Rough figures, taken from calculations and perturbed at random.

Q: What is the approximate r2SCAN meta-GGA pairing energy for (As_C–As_C)[0] formed from As_C[0] + As_C[0] (energy released on pairing) for substitutional As next to substitutional As in C (Fd3̄m, no. 227) (remark: As_C–As_C(0) has rearranged away from the named sites; the host may rearrange around As_C–As_C(0); As_C–As_C(0) may not be converged)? A: about 0.6 eV.
Our approximate r2SCAN meta-GGA estimate of the (−/0) acceptor level above the valence band for Al-site Zr next to O-site N in sapphire (Al₂O₃) is about 6.07 eV.
When an O vacancy next to Hf-site Sr in baddeleyite-type HfO₂ is treated with approximate HSE06 hybrid DFT, the (−/0) acceptor level below the conduction band is about 1.41 eV.
Modelling N on O's site next to Sr on Hf's site in HfZrO4 (Pc, an ordered alloy) with approximate HSE06 hybrid DFT, one finds that the pairing energy for neutral pair from neutral constituents (energy released on pairing) is 2.00 eV.
